Machine-learning estimates, not calculations

Fm-3m Co2MnAl(100) on P21/c Co2Al9(001) by ML-r²SCAN+rVV10 => work of separation W_sep 4.21 J m-2
Pm-3m ThRh3(110) on P63/mmc Ta2GaC(0001) by ML-r²SCAN+rVV10 => work of separation W_sep 5.55 J m-2
TaRu(101) (P4/mmm)/Nb(100) (Im3̄m) interface by ML-r²SCAN+rVV10 => work of separation W_sep 4.33 J m-2
Cu₂GeS₃(010) (Cc)/Bi₂Sn₂O₇(110) (Fd3̄m) interface by ML-r²SCAN+rVV10 => work of separation W_sep 0.77 J m-2
ZrTe(101̄0) (P6̄m2)/SrTiO₃(100) (Pm3̄m) interface by ML-r²SCAN+rVV10 (remark: this method failed a lab check: work of separation) => work of separation W_sep 0.51 J m-2
KInTe₂(100) (I4/mcm)/Ba₄As₂O(110) (I4/mmm) interface by ML-r²SCAN+rVV10 => work of separation W_sep 0.4 J m-2
Pnma GdAlO3(100) on Pna21 ZnSiN2(010) by ML-r²SCAN+rVV10 => work of separation W_sep 2.03 J m-2
Ta₂AlC(0001) (P6₃/mmc)/SrMg₂As₂(101̄1) (P3̄m1) interface by ML-r²SCAN+rVV10 (remark: this method failed a lab check: work of separation) => work of separation W_sep 1.74 J m-2
Ta₃Al₂C(110) (P4₁32)/BaGeF₆(011̄2) (R3̄m) interface by ML-r²SCAN+rVV10 (remark: this method failed a lab check: work of separation) => work of separation W_sep 1.28 J m-2
LaOCl(001) with a Sb(0001) overlayer by ML-r²SCAN+rVV10 (remark: this method failed a lab check: a work of adhesion's change between two substrates) => work of separation W_sep 0.28 J m-2
MoGe₂(101) (Pnma)/SrF₂(111) (Fm3̄m) interface by ML-r²SCAN+rVV10 (remark: this method failed a lab check: work of separation) => work of separation W_sep 0.64 J m-2
HoMg(100) (Pm3̄m)/Pt(111) (Fm3̄m) interface by ML-r²SCAN+rVV10 => work of separation W_sep 4.75 J m-2
Pm-3m Pd3Sn(111) on Pm-3m CuAu3(110) by ML-r²SCAN+rVV10 => work of separation W_sep 2.44 J m-2
Si-ended Mo₃Si(110) with an In(101) overlayer by ML-r²SCAN+rVV10 (remark: this method has passed no lab check, and failed one on pairs that react) => work of separation W_sep 1.52 J m-2
NiSi₂(111) (Fm3̄m)/Na₄OI₂(001) (I4/mmm) interface by ML-r²SCAN+rVV10 (remark: this method failed a lab check: work of separation) => work of separation W_sep 0.33 J m-2
Ir(111) (Fm3̄m)/In(101) (I4/mmm) interface by ML-r²SCAN+rVV10 => work of separation W_sep 3.31 J m-2
RuO₂(100) (P4₂/mnm)/MnBi(101̄0) (P6₃/mmc) interface by ML-r²SCAN+rVV10 => work of separation W_sep 2.1 J m-2
Ba₃SnO(100) (Pm3̄m)/ScAs(100) (Fm3̄m) interface by ML-r²SCAN+rVV10 => work of separation W_sep 1.21 J m-2
WSi₂(001) (I4/mmm)/Au(110) (Fm3̄m) interface by ML-r²SCAN+rVV10 => work of separation W_sep 2.77 J m-2
PbTiO₃(100) (P4mm)/PrOCl(001) (P4/nmm) interface by ML-r²SCAN+rVV10 => work of separation W_sep 0.74 J m-2
P63/mmc Hf(10-11) on R-3m PtCoO2(01-12) by ML-r²SCAN+rVV10 => work of separation W_sep 4.68 J m-2
TiIr₃(110) (Pm3̄m)/ZnSnF₆(011̄2) (R3̄) interface by ML-r²SCAN+rVV10 (remark: this method failed a lab check: work of separation) => work of separation W_sep 1.14 J m-2
V₂C(010) (Pbcn)/KPrTe₂(101̄4) (R3̄m) interface by ML-r²SCAN+rVV10 (remark: this method failed a lab check: work of separation) => work of separation W_sep 1.78 J m-2
Ni₂Si(210) with an Y(0001) overlayer by ML-r²SCAN+rVV10 (remark: this method has passed no lab check, and failed one on pairs that react) => work of separation W_sep 3.53 J m-2